# Approximate values from a learned model for known or invented materials (not simulated directly)

When amorphous As18Te72Se10 is calculated with ML-r2SCAN with HSE06's shift (remark: a learned potential made the glass; this method failed a lab check), the predicted Tauc gap energy E_T is 0.63 eV.